Approximate values from a learned model for known or invented materials (not simulated directly):

When a-(ZnO)₀.₇₄₇(Ga₂O₃)₀.₀₉₉(WO₃)₀.₁₅₄ is calculated with ML-DFT (r2SCAN) (remark: a learned potential made the glass), the ε(0) is 13.4.
When RuCrB (#129) is calculated with ML-DFT (r2SCAN), the K0 is 243 GPa.